Rough figures, taken from calculations and perturbed at random.

At the approximate HSE06 + spin-orbit coupling level, the conduction band step from the first layer to the second layer for In0.4375Ga0.5625As0.0625P0.9375/GaAs0.8125P0.1875 on GaP0.9375Sb0.0625(001) is 0.27 eV.
Method: approximate HSE06; property: (0/-1) CTL below the CBM; structure: Mg_Al–Mg_Al in sapphire (alumina); value: about 6.9 eV.
The approximate r2SCAN+rVV10 with HSE06 band edges value of the conduction band step from the bottom layer to the top layer for a cadmium bromide/MoxW1−xSe2 (x = 0.75) van der Waals heterostructure is -0.29 eV.
In the case of migration of the Co_Au–Vac_Au pair in fcc gold (Fm-3m), the 3D migration energy barrier E_m from approximate r2SCAN is 0.6 eV.
When cubic magnesium silicide (110) covered by orthorhombic V2B3(010) (remark: this method failed a lab check: work of separation) is treated with approximate r2SCAN+rVV10, the work of separation is 2.56 J m⁻².
Density functional theory with approximate r2SCAN+rVV10 puts the work of separation for tetragonal scandium phosphate (100) covered by hexagonal LaGa2(10-11) (remark: this method failed a lab check: work of separation) at about 0.97 J m⁻².
This section concerns a gold contact on In2AsP(001) (remark: this method failed a lab check: a barrier's change between two contacts on one III–V crystal; this method failed a lab check: a barrier's change between two nitrides or other such compounds on Si or Ge), whose Schottky barrier to the valence band in approximate r2SCAN with HSE06 band edges is about 0.7 eV.
In this work, the 3D migration energy barrier E_m for interstitial germanium diffusion in bixbyite yttrium oxide (Ia-3, neutral) at the approximate HSE06 level is 0.64 eV.
For reference, the approximate PBE0 E_bind ((N_O–Vac_In)⁰ from N_O⁰ + Vac_In⁰, positive = bound) for N on O's site next to a vacancy of In in bixbyite In2O3 (Ia-3) is 4.00 eV.
The approximate HSE06 result for the energy barrier for migration within the (0 0 1) plane of interstitial magnesium diffusion in wurtzite zinc oxide (P63mc, +2 charge state) is 0.75 eV.
Within the approximate r2SCAN+rVV10 with HSE06 band edges approximation, the conduction band step from the bottom layer to the top layer for a MoSTe/MoSeTe van der Waals heterostructure takes the value 0.10 eV.
For Se_S–W_Mo in molybdenite (molybdenum disulfide) (P63/mmc), the approximate HSE06 E_bind (neutral pair from neutral constituents, positive = bound) is -0.39 eV.
Checked the approximate HSE06 + spin-orbit coupling conduction band step from the first layer to the second layer for the Hg0.125Zn0.875Se0.5625Te0.4375–ZnSe1−xTex (x = 0.5) heterointerface, pseudomorphic on InP(001) and got 0.46 eV.
The predicted energy of the lowest-lying structure found with net charge +4 and pair distance 4.54 Å, referenced to the closest pair for C on Ga's site next to a vacancy of N in wurtzite GaN (P63mc) (remark: C_Ga–v_N can rearrange into a lower defect), using approximate r2SCAN, is about 2.0 eV.
In the approximate r2SCAN description of the Si0.5Ge0.5/Si(001) heterostructure with an interfacial Ge or Si atom replaced by Mg (1.69 x 10^14 cm^-2) (remark: the alloy is an ordered stand-in), the energy with respect to the main interfacial site when replacing Si in the first atomic layer of silicon is about 0.27 eV.
The approximate PBE0 value of the E_bind ((Sc_Hf–W_Hf)⁺² from Sc_Hf⁰ + W_Hf⁺², positive = bound) for Sc on Hf's site next to W on Hf's site in HfZrO4 (Pc, an ordered alloy) is 0.47 eV.
